Estimates for ideal, clean interfaces

rhombohedral GeTe (11-20) with a NiS (02-21) overlayer | ML-predicted r2SCAN+rVV10 (remark: this method failed a lab check: work of separation) | ideal work of separation (W_sep) 0.8 J/m²